Estimated by a model fitted to DFT

Compound, Method, Remark, Result
CaCu5-type YCo5(10-10)/tetragonal MoO2(001) interface, ML-estimated r²SCAN+rVV10, -, ideal work of separation (W_sep) 2.67 J m⁻²
body-centered cubic Li(110)/orthorhombic Ca2SiO4(100) interface, ML-estimated r²SCAN+rVV10, this method failed a lab check: work of separation, ideal work of separation (W_sep) 1.1 J m⁻²
La(111)/wolframite-type MgWO4(−111) interface, ML-estimated r²SCAN+rVV10, this method failed a lab check: a work of adhesion's change between two substrates, separation work 1.74 J m⁻²
cubic SrMg(100)/SnSe(100) [Pnma] interface, ML-estimated r²SCAN+rVV10, this method failed a lab check: work of separation, ideal work of separation (W_sep) 1.29 J m⁻²
α-V3S(110)/hexagonal VP(10-10) interface, ML-estimated r²SCAN+rVV10, -, ideal work of separation (W_sep) 2.94 J m⁻²
pyrite-type PdAs2(100)/hexagonal NbN(10-10) interface, ML-estimated r²SCAN+rVV10, -, ideal work of separation (W_sep) 1.12 J m⁻²
tetragonal TaO2(100)/L12 TmIn3(110) interface, ML-estimated r²SCAN+rVV10, -, ideal work of separation (W_sep) 1.25 J m⁻²
orthorhombic Nb3B4(001)/tetragonal K2PtCl4(001) interface, ML-estimated r²SCAN+rVV10, this method failed a lab check: work of separation, ideal work of separation (W_sep) 1.62 J m⁻²
I41/amd Mo2N(001) on Fm-3m BaSe(100), ML-estimated r²SCAN+rVV10, this method failed a lab check: work of separation, ideal work of separation (W_sep) 0.84 J m⁻²
Mg(0001)/Ti-terminated 211 MAX-type Ti2SnC(0001) interface, ML-estimated r²SCAN+rVV10, "this method has passed no lab check, and failed one on pairs that react", separation work 2.56 J m⁻²
Fe2P-type Pd2Si(10-10)/tetragonal Ti5Si4(001) interface, ML-estimated r²SCAN+rVV10, -, ideal work of separation (W_sep) 3.87 J m⁻²
cubic PbTe(100)/rhombohedral LiRhO2(10-14) interface, ML-estimated r²SCAN+rVV10, -, ideal work of separation (W_sep) 0.98 J m⁻²
Tl(0001) on MoC(10−10) (tungsten carbide structure), ML-estimated r²SCAN+rVV10, "this method has passed no lab check, and failed one on pairs that react", separation work 1.56 J m⁻²
Pnma PtGe(001) on Fm-3m InTe(111), ML-estimated r²SCAN+rVV10, -, ideal work of separation (W_sep) 1.17 J m⁻²
P-6m2 MoP(10-11) on Imm2 Cu2SnTe3(010), ML-estimated r²SCAN+rVV10, -, ideal work of separation (W_sep) 1.75 J m⁻²
R-3m LiPb(11-20) on P63/m Nb3S4(10-10), ML-estimated r²SCAN+rVV10, -, ideal work of separation (W_sep) 1.32 J m⁻²
cubic BaMoO3(110)/B1 CdO(100) interface, ML-estimated r²SCAN+rVV10, this method failed a lab check: work of separation, ideal work of separation (W_sep) 1.69 J m⁻²
Ga(010)/Al-terminated 211 MAX-type Ti2AlC(0001) interface, ML-estimated r²SCAN+rVV10, "this method has passed no lab check, and failed one on pairs that react", separation work 2.01 J m⁻²
La(001) on Ta-ended TaB2(0001) (aluminium diboride structure), ML-estimated r²SCAN+rVV10, "this method has passed no lab check, and failed one on pairs that react", separation work 2.87 J m⁻²
hexagonal Hf5Al3N(10-11)/orthorhombic CaCl2(010) interface, ML-estimated r²SCAN+rVV10, this method failed a lab check: work of separation, ideal work of separation (W_sep) 0.7 J m⁻²
P6/mmm TaB2(10-11) on P-3m1 TiSe2(0001), ML-estimated r²SCAN+rVV10, -, ideal work of separation (W_sep) 0.68 J m⁻²
hexagonal Mo2GaC(0001)/L12 ScRh3(100) interface, ML-estimated r²SCAN+rVV10, -, ideal work of separation (W_sep) 5.65 J m⁻²
orthorhombic GeS(001)/cubic Sc4C3(110) interface, ML-estimated r²SCAN+rVV10, -, ideal work of separation (W_sep) 2.5 J m⁻²
P4/mmm Sr2Nb5O9(001) on P41212 Ti5Si4(001), ML-estimated r²SCAN+rVV10, -, ideal work of separation (W_sep) 2.03 J m⁻²
cubic HfC(100)/orthorhombic GeS(100) interface, ML-estimated r²SCAN+rVV10, this method failed a lab check: work of separation, ideal work of separation (W_sep) 0.77 J m⁻²
hexagonal Dy(0001)/hexagonal WSe2(0001) interface, ML-estimated r²SCAN+rVV10, this method failed a lab check: work of separation, ideal work of separation (W_sep) 1.23 J m⁻²
Ti(0001) on LiYF4(112) (scheelite structure), ML-estimated r²SCAN+rVV10, this method failed a lab check: a work of adhesion's change between two substrates, separation work 1.09 J m⁻²
cubic CoSi2(110)/cubic Rb3AuO(110) interface, ML-estimated r²SCAN+rVV10, this method failed a lab check: work of separation, ideal work of separation (W_sep) 0.62 J m⁻²
B2 ThTe(110)/Cu3Au-type VIr3(100) interface, ML-estimated r²SCAN+rVV10, -, ideal work of separation (W_sep) 3.7 J m⁻²
Au(001)/Mg-terminated aluminium diboride-type MgB2(0001) interface, ML-estimated r²SCAN+rVV10, "this method has passed no lab check, and failed one on pairs that react", separation work 3.12 J m⁻²
cubic LaRh2(100)/tetragonal BaNb4O6(100) interface, ML-estimated r²SCAN+rVV10, -, ideal work of separation (W_sep) 2.81 J m⁻²
B2 NdZn(100)/GdFeO3-type SrRuO3(010) interface, ML-estimated r²SCAN+rVV10, -, ideal work of separation (W_sep) 4.83 J m⁻²